Estimates, from a fitted model

# ML-estimated band gap [eV]; ML-estimated static dielectric constant; ML-estimated Debye temperature [K]; ML-estimated atomic volume [Å³]; ML-estimated bulk modulus [GPa]
Br3EuTl (space group P4/mbm): 2.4 10.7 126 34.8 20
FeInSe3: 0.9 14.6 189 23.7 37
Sm3.6Tb0.4Bi2O9: 3.1 26.9 315 15.80 100
EuHO5Se: 3.2 9.3 319 12.48 65
copper diiodide (CuI2): 1.5 7.9 134 32.1 18
Cu6PSe5Cl: 1.7 10.8 228 19.27 64
Lu0.2Bi0.8SBr: 1.8 38.3 156 26.7 28
AgSe4SiSm (space group P21/c): 2.1 14.1 208 24.5 46